Properties predicted by machine learning for materials that may not exist:

With ML-r2SCAN with HSE06 band edges, we obtain for Nb replacing Zr in zirconium oxide ZrO2 [Pbca] (in the growth environment that most promotes this defect) (remark: further charges may be stable) a midgap formation energy of -0.15 eV.
With ML-r2SCAN+rVV10, we obtain for monolayer HfS2 on Sn(101) an unrelaxed work of separation W_sep of 0.39 J/m².
With ML-r2SCAN, we obtain for the Ba2PbB6O12(11-20) surface [R-3c] an IP of 5.65 eV.
Calculations on the rubidium barium neptunium sulfide Rb3Ba2NpS6 [C2/m] with ML-HSE06 yield a predicted band gap Eg of 1.87 eV.
With ML-r2SCAN, we obtain for the dilute limit of Se doping in Rh [P6_3/mmc] an enthalpy of solution from the pure element of 0.91 eV.
Calculations on a ZnS0.25Se0.6875Te0.0625/AlP0.9375Sb0.0625 heterostructure, (001) orientation, at the in-plane lattice constant of Al0.25Ga0.75As with ML-HSE06 + SOC (remark: this method failed a lab check) yield a barrier height for holes going from ZnS0.25Se0.6875Te0.0625 to AlP0.9375Sb0.0625 of -0.30 eV.
With ML-r2SCAN, we obtain for glassy Al₀.₄₇Si₀.₃₄Ta₀.₁₂Sc₀.₀₇O₁.₆₃₄N₀.₁₀₄ (remark: a learned potential made the glass) a predicted electronic gap counting tail states of 3.59 eV.
With ML-r2SCAN, we obtain for the neodymium scandium hafnium oxide NdSc3Hf4O14 [R-3m] a ΔHf of -3.72 eV per atom.
With ML-HSE06 + SOC, we obtain for an Al0.3125Ga0.6875As/Ge heterostructure, (001) orientation, at the in-plane lattice constant of GaAs (remark: this method failed a lab check) a barrier height for holes going from Al0.3125Ga0.6875As to Ge of -0.77 eV.
Calculations on an In0.1875Ga0.8125As0.125Sb0.875/AlAs heterostructure, (110) orientation, at the in-plane lattice constant of GaAs with ML-HSE06 + SOC (remark: this method failed a lab check) yield a barrier height for electrons going from In0.1875Ga0.8125As0.125Sb0.875 to AlAs of 0.25 eV.
Calculations on an AlP0.9375Sb0.0625/In0.125Ga0.875P heterostructure, (110) orientation, at the in-plane lattice constant of GaAs0.75P0.25 with ML-HSE06 + SOC (remark: this method failed a lab check) yield a barrier height for holes going from AlP0.9375Sb0.0625 to In0.125Ga0.875P of -0.29 eV.
Calculations on V (110) in contact with CaO (001) (rock salt type) with ML-r2SCAN+rVV10 with HSE06 band edges yield an n-type SBH of 1.26 eV.
Calculations on an InAs/In0.3125Al0.375Ga0.3125As0.6875Sb0.3125 heterostructure, (001) orientation, at the in-plane lattice constant of In0.375Ga0.625As with ML-HSE06 + SOC (remark: this method failed a lab check) yield a barrier height for electrons going from InAs to In0.3125Al0.375Ga0.3125As0.6875Sb0.3125 of 0.76 eV.
Calculations on an YInO3/KNbO3 heterostructure, (001) orientation, at the in-plane lattice constant of SrTiO3 with an ML model of a dielectric-dependent hybrid + SOC (remark: this method failed a lab check) yield a barrier height for holes going from YInO3 to KNbO3 of 0.18 eV.
With ML-r2SCAN with HSE06 band edges, we obtain for Sn vacancy in MgSnP2 [I-42d] (in the growth that favours it most) (remark: further charges may be stable) a midgap formation energy of 2.22 eV.
With ML-r2SCAN+rVV10, we obtain for the IrO2 (110)/1L-BiOI junction an unrelaxed work of separation W_sep of 0.72 J/m².